Surrogate-model predictions

Crystal  Space group  System  Functional  Result
MgO  -  complex formed by a substitutional Ti impurity at the Mg site and a Fe interstitial defect (Ti_Mg–Feᵢ)  surrogate HSE06  pairing energy (neutral defects, energy cost of separating the pair) 0.57 eV
romarchite (SnO)  -  complex formed by a substitutional Ga impurity at the Sn site and a substitutional Ta impurity at the Sn site (Ga_Sn–Ta_Sn)  ML-HSE06  pairing energy ((Ga_Sn–Ta_Sn)⁺ from Ga_Sn⁰ + Ta_Sn⁺, energy cost of separating the pair) 0.08 eV
fluorite CaF₂  -  complex formed by a substitutional Li impurity at the Ca site and a substitutional Se impurity at the F site (Li_Ca–Se_F)  ML-estimated HSE06  pairing energy (neutral defects, energy cost of separating the pair) 3.8 eV
alpha-Al₂O₃  -  complex formed by a substitutional C impurity at the Al site and a substitutional Sb impurity at the Al site (C_Al–Sb_Al)  ML-predicted HSE06  pairing energy ((C_Al–Sb_Al)³⁻ from C_Al³⁻ + Sb_Al⁰, energy cost of separating the pair) 2.59 eV
monoclinic InGaZnO₄  P2/m, no. 10  complex formed by a substitutional As impurity at the In site and a substitutional Si impurity at the Ga site (As_In–Si_Ga), an ordered alloy  ML-HSE06  pairing energy ((As_In–Si_Ga)⁺ from As_In⁰ + Si_Ga⁺, energy cost of separating the pair) 0.1 eV
Si  -  complex formed by substitutional Ag and substitutional Sc (Ag_Si–Sc_Si)  surrogate HSE06  pairing energy (Fermi level at the valence band maximum, energy cost of separating the pair) 1.64 eV
bixbyite In2O3  Ia-3  Fe on In's site next to interstitial vanadium (V, which isn't a vacancy)  estimated HSE06  pairing energy ((Fe_In–vanadiumᵢ)³⁺ from Fe_In⁰ + vanadiumᵢ³⁺, energy cost of separating the pair) 0.36 eV
m-ZrO₂  -  complex formed by a substitutional Ge impurity at the Zr site and a substitutional Te impurity at the O site (Ge_Zr–Te_O)  surrogate HSE06  pairing energy ((Ge_Zr–Te_O)⁸⁺ from Ge_Zr⁺ + Te_O⁶⁺ + h⁺, energy cost of separating the pair) 1.03 eV
wurtzite AlN  P63mc  Cd on Al's site next to Se on N's site  estimated HSE06  pairing energy (Fermi level at the valence band maximum, energy cost of separating the pair) 1.57 eV
zircon-type HfSiO₄  -  complex formed by a substitutional Cu impurity at the Si site and a substitutional Sc impurity at the Hf site (Cu_Si–Sc_Hf)  ML-HSE06  pairing energy (neutral defects, energy cost of separating the pair) 0.78 eV
Ge  -  Bi-vacancy complex (Bi_Ge–V_Ge)  surrogate HSE06  pairing energy (neutral defects, energy cost of separating the pair) 1.91 eV
2H-WS₂  P6₃/mmc, no. 194  complex formed by a substitutional Ca impurity at the W site and a vacancy on the S sublattice (Ca_W–V_S)  surrogate HSE06  pairing energy (Fermi level in the middle of the gap, energy cost of separating the pair) 0.75 eV
anatase (TiO₂)  -  complex formed by a substitutional Na impurity at the Ti site and a vacancy on the Ti sublattice (Na_Ti–V_Ti)  estimated HSE06  pairing energy ((Na_Ti–V_Ti)⁰ from Na_Ti⁰ + V_Ti⁰, energy cost of separating the pair) 1.21 eV
cubic Y2O3  Ia-3  Fe on Y's site next to Zn on Y's site  surrogate HSE06  pairing energy (neutral defects, energy cost of separating the pair) 0.7 eV
β-Ga2O3  C2/m  Br on O's site next to C on O's site  ML-estimated HSE06  pairing energy ((Br_O–C_O)⁵⁺ from Br_O⁺ + C_O⁴⁺, energy cost of separating the pair) -1.09 eV
3C-SiC  F-43m  Ag on C's site next to interstitial Cu  ML-predicted HSE06  pairing energy ((Ag_C–Cuᵢ)⁺ from Ag_C⁰ + Cuᵢ⁺, energy cost of separating the pair) 0.96 eV